These calculated values have been blurred a little, so none is exact

Calculations on Ge on Al's site next to Zr on Al's site in α-Al2O3 (space group R-3c) with approximate HSE06 yield an E$_{bind}$ (> 0 is attractive) for Ge$_{\mathrm{Al}}$′ + Zr$_{\mathrm{Al}}$′ -> (Ge$_{\mathrm{Al}}$–Zr$_{\mathrm{Al}}$)′′ of 1.54 eV. With approximate HSE06, we obtain for a F$_{\mathrm{O}}$-N$_{\mathrm{O}}$ pair in ordered Hf$_{0.5}$Zr$_{0.5}$O$_{2}$ (space group No. 7) (an ordered alloy) a transition level (4+/2+) below E$_{c}$ of 3.82 eV.